The following values are all machine-learning estimates of the named functional's results, rather than calculations or measurements. Some random noise has been added.

[ML-HSE06] The binding energy (separated minus paired, all defects neutral) for Na at an interstitial site adjacent to Co on the Ge sublattice in Ge (Fd-3m) is 1.0 eV.
In the case of monazite-type LaPO4(010) coated with TiN(001), with 3.5 atoms/nm² of Mg at the boundary (remark: this method failed a lab check: a work of adhesion's change between two substrates), the relaxed work of separation (impurity left on the energetically preferred surface) from ML-r2SCAN+rVV10 is 0.62 J/m².
Within the ML-HSE06 approximation, the association energy (energy released on pairing, with all species neutral) for the Ga_Zn substitutional defect and vanadium occupying one Zn site in adjacent positions in the wurtzite ZnO lattice takes the value about 0.5 eV.
Using ML-r2SCAN, we find that the segregation energy (energy change on moving the dopant from inside the semiconductor to its most stable interface site) for the Hf interstitial at an interface site in the Er5Si3/Si(111) stack (remark: an idealized interface) is -2.2 eV.
With the ML-r2SCAN functional, the bulk-to-interface transfer energy (dopant energy at the best interface site minus that in the semiconductor) for interstitial Zn at the interface of amorphous Al2Mg2O5 on Si(001) (remark: an idealized interface; a learned potential made the glass) works out to about -1.02 eV.
[ML-r2SCAN] The segregation energy (minimum dopant energy over interface sites minus its energy within the semiconductor) for an extra Pd atom between lattice sites at the interface between Er5Si3 and Ge(111) (remark: an idealized interface) is -2.1 eV.
Result for the first-neighbour pair formed by Ag occupying one Si site and substitutional N in silicon, ML-HSE06 level, binding energy (neutral pair relative to its separate neutral parts, positive if bound): about 2.3 eV.
Our ML-r2SCAN estimate of the interfacial segregation energy for an interstitial Cu atom at the plane of contact between PdGe (MnP type) and Si(001) (remark: an idealized interface) is -1.6 eV.
ML-r2SCAN puts the work of adhesion (energy per area to part the interface into relaxed surfaces, leaving the impurity where the energy is lower) for CoSi2(111) (fluorite structure) covered first with P at 1/4 monolayer coverage and then with NiAl(110) (remark: not checked against measurements) at 1.3 J/m².
ML-HSE06 pair binding energy for one Cd atom in place of a host Ge atom next to F substituting for Ge in Ge (Fd-3m) (remark: all defects neutral): about 2.1 eV.
The short answer is that the ML-HSE06 interstitial detachment energy (cost of moving the added interstitial far from the cluster, all species neutral) for the defect in silicon made by adding the B interstitial to a monovacancy with four Mg substituted in its first shell is 4.0 eV.
Question: For the interface between Ta(110) and Al-ended Ti2AlN(0001) (211 MAX structure) containing 2.6e14 O atoms per square centimetre (remark: not checked against measurements), what is the work of separation in ML-r2SCAN? Answer: about 2.5 J/m2.
Question: For W(110)/rock salt-type HfN(110) with P impurities at 1.0e15 cm⁻² between film and substrate (remark: this method has passed no lab check, and failed one on pairs that react), what is the relaxed adhesion energy (work per area to split the interface, minimized over which surface keeps the impurity) in ML-r2SCAN+rVV10? Answer: 3.0 J/m².
The predicted dopant segregation energy (best interface site relative to the semiconductor interior, negative if the interface is preferred) for C on a host lattice site located at the SiGe(110)/Cd boundary (remark: an idealized interface), using ML-r2SCAN, is -0.3 eV.
The ML-r2SCAN value of the segregation energy (negative when the best interface site is more stable than a site inside the semiconductor) for the amorphous HfO2/Si(001) heterointerface hosting Al at an interstitial site (remark: an idealized interface; a learned potential made the glass) is -5.53 eV.
Next is the Ru(0001)/rhombohedral perovskite-type LaAlO3(10-14) junction incorporating a sheet density of 7.4e14 H atoms per cm² (remark: not checked against measurements), where ML-r2SCAN puts the interfacial work of separation at 0.8 J/m2.
